Rough figures, taken from calculations and perturbed at random.

The entry for vacancy-assisted diffusion of substitutional Mg on Ni sites in cubic nickel (#225, fcc) records the approximate r2SCAN meta-GGA solute-vacancy binding energy (positive if they attract) as about 0.2 eV.
Applied to Zr migration by the vacancy mechanism in Al (Fm-3m, fcc, on Al's site, paired with a vacancy of Al), approximate r2SCAN meta-GGA gives the solute-vacancy binding energy (positive if they attract) as 0.1 eV.
Property: solute-vacancy binding energy (positive if they attract); system: vanadium migration by the vacancy mechanism in W (Im-3m, bcc, on W's site, paired with a vacancy of W); approximate r2SCAN meta-GGA value: about -0.02 eV.
The approximate r2SCAN meta-GGA result for the solute-vacancy binding energy (positive if they attract) of vacancy-assisted diffusion of substitutional Ag on Au sites in cubic gold (#225, fcc) is 0.0 eV.
